Surrogate-model predictions

## orthorhombic IrGe(001)/TiO2(101) [I4_1/amd] interface
surrogate r2SCAN+rVV10 results
remark: this method failed a lab check: work of separation
work of separation: 0.85 J/m²

## Ir(001) on Mo-ended Mo3Si(001) (A15 structure)
surrogate r2SCAN+rVV10 results
remark: this method has passed no lab check, and failed one on pairs that react
work of separation: 5.46 J/m²

## rhombohedral Ni3S2(21-31)/cubic FeNi3(110) interface
surrogate r2SCAN+rVV10 results
work of separation: 2.69 J/m²

## tetragonal ZrH2(101)/cubic CoSi2(110) interface
surrogate r2SCAN+rVV10 results
work of separation: 2.78 J/m²

## rhombohedral MoB2(10-14)/C15 PrPt2(100) interface
surrogate r2SCAN+rVV10 results
work of separation: 3.05 J/m²

## tetragonal Sn(110)/tetragonal AgInS2(110) interface
surrogate r2SCAN+rVV10 results
remark: this method failed a lab check: work of separation
work of separation: 0.7 J/m²

## hexagonal MoN(10-10)/body-centered cubic Ra(100) interface
surrogate r2SCAN+rVV10 results
work of separation: 1.25 J/m²

## tetragonal LuPO4(100)/cubic KBr(110) interface
surrogate r2SCAN+rVV10 results
work of separation: 0.46 J/m²

## hexagonal CdSe(11-20)/cubic RbI(100) interface
surrogate r2SCAN+rVV10 results
work of separation: 0.32 J/m²

## tetragonal MnIr(101)/hexagonal ZrB2(11-20) interface
surrogate r2SCAN+rVV10 results
work of separation: 4.02 J/m²

## emplectite BiCuS2(001)/cubic CaSe(100) interface
surrogate r2SCAN+rVV10 results
work of separation: 0.48 J/m²

## hexagonal Nb4AlC3(0001)/cubic LaZn(110) interface
surrogate r2SCAN+rVV10 results
work of separation: 2.87 J/m²

## tetragonal TiAl3(001)/cubic RbI(110) interface
surrogate r2SCAN+rVV10 results
remark: this method failed a lab check: work of separation
work of separation: 0.47 J/m²

## A15 Nb3Au(111)/α-Tl(10-11) interface
surrogate r2SCAN+rVV10 results
work of separation: 2.04 J/m²

## B2 YbIn(100)/body-centered cubic W(100) interface
surrogate r2SCAN+rVV10 results
work of separation: 3.48 J/m²

## tetragonal Zr2Si(101)/orthorhombic Ru5Si3(010) interface
surrogate r2SCAN+rVV10 results
work of separation: 4.32 J/m²

## orthorhombic FeP2(101)/cubic Si(110) interface
surrogate r2SCAN+rVV10 results
work of separation: 2.57 J/m²

## cubic Cu3VS4(100)/B1 LuN(100) interface
surrogate r2SCAN+rVV10 results
work of separation: 1.28 J/m²

## hexagonal Nb2AlC(0001)/monoclinic Zn2V2O7(110) interface
surrogate r2SCAN+rVV10 results
remark: this method failed a lab check: work of separation
work of separation: 3.52 J/m²

## 3C-Ag(100)/MAX-phase Ti2GaN(10-11) interface
surrogate r2SCAN+rVV10 results
work of separation: 2.05 J/m²

## monoclinic Pt3Si(11-1)/hexagonal Re(0001) interface
surrogate r2SCAN+rVV10 results
work of separation: 4.71 J/m²

## Fm-3m NaBr(100) on R-3m Ba2NF(10-14)
surrogate r2SCAN+rVV10 results
work of separation: 0.55 J/m²

## P4/mmm BaNb7O9(001) on Pm-3m YbIn(100)
surrogate r2SCAN+rVV10 results
work of separation: 1.85 J/m²

## tetragonal TiGa3(001)/tetragonal CaMoO4(001) interface
surrogate r2SCAN+rVV10 results
remark: this method failed a lab check: work of separation
work of separation: 1.76 J/m²

## Cu(001) on LiTaO3(11−20) (lithium niobate structure)
surrogate r2SCAN+rVV10 results
remark: this method failed a lab check: a work of adhesion's change between two substrates
work of separation: 0.97 J/m²

## orthorhombic Si2N2O(110)/α-GaF3(01-12) interface
surrogate r2SCAN+rVV10 results
work of separation: 1.73 J/m²

## orthorhombic TiGe2(010)/monoclinic TaAs2(10-1) interface
surrogate r2SCAN+rVV10 results
work of separation: 1.73 J/m²

## P-3m1 SiTe2(01-11) on I4mm BaSrTi2O6(110) [perovskite (100)]
surrogate r2SCAN+rVV10 results
remark: this method failed a lab check: work of separation
work of separation: 0.47 J/m²

## tetragonal TiAl(001)/cubic InSb(100) interface
surrogate r2SCAN+rVV10 results
remark: this method failed a lab check: work of separation
work of separation: 3.16 J/m²

## TaN(10-11) [P-62m]/t-HfO2(100) interface
surrogate r2SCAN+rVV10 results
remark: this method failed a lab check: work of separation
work of separation: 2.16 J/m²

## orthorhombic IrSi(010)/tetragonal AlInP2(100) [zincblende (110)] interface
surrogate r2SCAN+rVV10 results
remark: this method failed a lab check: work of separation
work of separation: 2.08 J/m²

## hexagonal AlB2(10-12)/trigonal ZrS2(0001) interface
surrogate r2SCAN+rVV10 results
remark: this method failed a lab check: work of separation
work of separation: 0.63 J/m²